ML-r²SCAN predicts that the BaMo/a-Al2O3 interface (remark: a learned potential made the glass; this method failed a lab check) has an effective work function of 3.28 eV.
ML-r²SCAN predicts that hexagonal Sr2Li3Ga5 (space group P-62m, No. 189) has a phonon-limited resistivity at 300 K of 40.8 μΩ cm.